Estimated by a model fitted to DFT

Within ML-predicted r²SCAN+rVV10, Pm-3m VIr3(111) on P-3m1 Ta2C(01-11) is found to have a separation work of 4.7 J/m2.
Within ML-predicted r²SCAN+rVV10, V2GaC(0001)/SrZnO2(001) (remark: this method failed a lab check: work of separation) is found to have a separation work of 3.59 J/m2.
Ba2Nb5O9(001)/Os(10-10) was studied in ML-predicted r²SCAN+rVV10, where its separation work equals 2.61 J/m2.
VN(100)/YPt3(111) was studied in ML-predicted r²SCAN+rVV10, where its separation work equals 2.27 J/m2.
Within ML-predicted r²SCAN+rVV10, the Cd(0001)/rock salt-type MgO(110) interface (remark: this method failed a lab check: a work of adhesion's change between two substrates) is found to have an ideal work of separation (W_sep) of 0.99 J/m2.
Within ML-predicted r²SCAN+rVV10, Fm-3m Au(111) on Imma BaAg2(011) is found to have a separation work of 1.77 J/m2.
TaO2(110)/Fe2B(001) was studied in ML-predicted r²SCAN+rVV10, where its separation work equals 2.39 J/m2.
P-3m1 MgI2(01-11) on Fd-3m Ge(100) was studied in ML-predicted r²SCAN+rVV10, where its separation work equals 0.47 J/m2.
SiS2(010)/Si(110) was studied in ML-predicted r²SCAN+rVV10, where its separation work equals 0.21 J/m2.
Within ML-predicted r²SCAN+rVV10, HfRu(111)/HoTl(111) is found to have a separation work of 3.47 J/m2.
Ti3Al(0001)/PdCoO2(01-15) was studied in ML-predicted r²SCAN+rVV10, where its separation work equals 5.03 J/m2.
Within ML-predicted r²SCAN+rVV10, C2/m TaSb2(10-1) on Pm-3m VRh3(111) is found to have a separation work of 2.41 J/m2.
Within ML-predicted r²SCAN+rVV10, cubic C(111)/Nd2O3(0001) is found to have a separation work of 1.81 J/m2.
Ti5Si4(001)/BaH2(001) was studied in ML-predicted r²SCAN+rVV10 (remark: this method failed a lab check: work of separation), where its separation work equals 1.5 J/m2.
Within ML-predicted r²SCAN+rVV10, P6/mmm YGa2(0001) on I-42d AgAlTe2(110) (remark: this method failed a lab check: work of separation) is found to have a separation work of 1.81 J/m2.
YCo5(0001)/tetragonal MoO2(100) was studied in ML-predicted r²SCAN+rVV10, where its separation work equals 2.22 J/m2.
Within ML-predicted r²SCAN+rVV10, P63/mmc CuS(0001) on P-3m1 Ta2C(01-11) is found to have a separation work of 3.07 J/m2.
P63/mmc PtSb(10-10) on P-3m1 CaCd2P2(10-11) was studied in ML-predicted r²SCAN+rVV10 (remark: this method failed a lab check: work of separation), where its separation work equals 0.79 J/m2.
Within ML-predicted r²SCAN+rVV10, tetragonal MoO2(100)/YH2(111) is found to have a separation work of 2.13 J/m2.
YB2(11-20)/NaAlF4(010) was studied in ML-predicted r²SCAN+rVV10 (remark: this method failed a lab check: work of separation), where its separation work equals 0.64 J/m2.
Within ML-predicted r²SCAN+rVV10, Pbcn Mo2C(111) on P-3m1 TiSe2(0001) is found to have a separation work of 1.99 J/m2.
Within ML-predicted r²SCAN+rVV10, TaRu(101)/ScAl3(111) is found to have a separation work of 3.54 J/m2.
Mo3Si(100)/Co2Si(001) was studied in ML-predicted r²SCAN+rVV10, where its separation work equals 4.32 J/m2.
YbPd(111)/ZnSnF6(01-12) was studied in ML-predicted r²SCAN+rVV10 (remark: this method failed a lab check: work of separation), where its separation work equals 3.3 J/m2.
Within ML-predicted r²SCAN+rVV10, Sn(101)/Pr(0001) is found to have a separation work of 2.26 J/m2.
Within ML-predicted r²SCAN+rVV10, Ca(100)/NiAl(110) is found to have a separation work of 1.85 J/m2.
P63/m Ti3Se4(10-10) on I4/mmm Ba2HfS4(001) was studied in ML-predicted r²SCAN+rVV10 (remark: this method failed a lab check: work of separation), where its separation work equals 1.08 J/m2.
Within ML-predicted r²SCAN+rVV10, Cu(110)/NdAlO3(10-14) (remark: this method failed a lab check: work of separation) is found to have a separation work of 1.16 J/m2.
Within ML-predicted r²SCAN+rVV10, Fe(100)/LaCuOS(001) (remark: this method failed a lab check: work of separation) is found to have a separation work of 2.25 J/m2.
P4/nmm Bi2OS2(001) on Fm-3m KI(100) was studied in ML-predicted r²SCAN+rVV10, where its separation work equals 0.25 J/m2.
Within ML-predicted r²SCAN+rVV10, rhombohedral Al2O3(01-12)/SmSI(0001) is found to have a separation work of 0.27 J/m2.
Within ML-predicted r²SCAN+rVV10, TiSb2(110)/FePd(001) is found to have a separation work of 3.32 J/m2.